# Values estimated by a neural network for known or invented materials (not simulated directly)

Calculations on amorphous 58MgO·38SiO2·4TiO2 with an ML model of a learned potential yield a dens. of 2.8 g/cm3.